Properties predicted by machine learning for possibly hypothetical materials

We ran ML-r2SCAN on Y5Co17SiGe9 (space group P-31m) and found that its predicted E_g^SOC is 0.00 eV. We ran ML-r2SCAN on Ba2La2Ga5Ag10P5 (space group Pmn21) and found that its predicted E_g^SOC is 0.01 eV. When BaNb2O3(AsO4)2 (space group R-3c) is calculated with ML-HSE06, the predicted E_g^SOC is 4.01 eV. We ran ML-HSE06 on Ba2Sn3Hg4C4N2 (space group P3m1) and found that its predicted E_g^SOC is 0.11 eV. When La12Ni5Ag2Sn5 (space group P-3m1) is calculated with ML-r2SCAN, the predicted E_g^SOC is 0.00 eV. We ran ML-r2SCAN+rVV10 on SnTeS (space group C2/m) and found that its predicted E_g^SOC is 0.04 eV. When Pd2IrSe2 (space group Ibam) is calculated with ML-r2SCAN, the predicted E_g^SOC is 0.00 eV. We ran ML-HSEsol on ZnAl2SnN4 (space group Pc) and found that its predicted E_g^SOC is 3.21 eV.